Machine-learning estimates, not calculations

| Compound | Space group | Case | Theory | Remark | Result |
|---|---|---|---|---|---|
| quartz-type GeO2 | - | 1NN complex of the Li_i defect with a single Mg atom replacing Ge | ML-predicted HSE06 | shallow levels aren't counted | ε(+1/0) − E_V 1.77 eV |
| wurtzite GaN | - | complex of lutetium replacing a gallium atom and a Mn_Ga substitution | ML-HSE06 | shallow levels aren't counted | 0/-1 thermodynamic level below the CBM 1.47 eV |
| HfSiO4 | I41/amd | Re_Hf-Y_Si pair | ML-predicted HSE06 | shallow levels aren't counted | (+1/0) level measured from the valence band maximum 2.91 eV |
| wurtzite BeO | - | +1 state of vacancy-assisted Br on O sites (with V_O) | ML-HSE06 | - | migration energy 5.29 eV |